ML-r²SCAN+rVV10 predicts that the ordered K₀.₂Na₀.₈Cl (20-1) surface (space group C2/m, No. 12) has an ionization energy of 6.83 eV. ML-DFT (r2SCAN) gives Ge1 N4 Tb3 (space group Cmmm, No. 65) a shear modulus of 105 GPa. ML-DFT (r2SCAN) gives amorphous Al44Mg42Ta14 oxide (remark: a learned potential made the glass) a formation energy of -3.01 eV/atom. ML-DFT (r2SCAN) gives La solute in Ni at 600 K a free energy of segregation to grain boundaries of -2.20 eV. ML-r²SCAN+rVV10 with HSE06 band edges predicts that the Ti₂GaN(0001)/ZnAl₂Te₄(100) interface (remark: this method failed a lab check) has an electron barrier of 1.59 eV. ML-hybrid DFT (HSE06) gives the (100) surface of BiAlS3 (space group P21/m) (from the bulk band edges) an ionization energy of 6.26 eV. ML-r²SCAN+rVV10 predicts that two-layer AlGeSe (remark: this method failed a lab check) has a work of separation of 0.241 J/m². ML-DFT (r2SCAN) gives the Mo4 Nb1 (107) surface (space group I4/mmm, No. 139) a surface energy of 3.16 J/m². ML-DFT (r2SCAN) gives Fr6Y6H14Ru5Br18 (space group P-3m1) (at 300 K) an isotopically pure lattice thermal conductivity of 0.76 W/(m K). ML-hybrid DFT (HSE06) predicts that Ba vacancy in Ba5In2Sb6 (space group Pbam) (remark: further charges may be stable) has a transition level above valence band (+1/0) of 0.08 eV. ML-DFT (r2SCAN) gives Al8 Ge1 Ni1 (space group P4/mmm, No. 123) a formation energy of -0.04 eV per atom. ML-r²SCAN+rVV10 gives Rh(111) in contact with MgB₂(10−11) (remark: this method failed a lab check) a work of separation of 4.08 J/m². ML-DD-RSH-CAM predicts that Br on S's site in NbS3 (space group P21/c) (remark: further charges may be stable) has a transition level above valence band (+1/0) of 0.35 eV. ML-DFT (r2SCAN) gives the amorphous SiO₂/HfO₂ interface modified by an oxide layer of 75 at.% Po and 25 at.% Zr on a cation basis (remark: a learned potential made the glass; this method failed a lab check; the HfO2 is largely crystalline) a threshold shift of -0.782 V. ML-r²SCAN+rVV10 gives R-3m NaYS2(10-14) on R32 Ga7Te10(01-12) (remark: this method failed a lab check) a work of separation of 0.49 J/m². ML-r²SCAN+rVV10 predicts that Cu2SnTaTe5 (space group P21/m) has a formation energy of -0.22 eV per atom.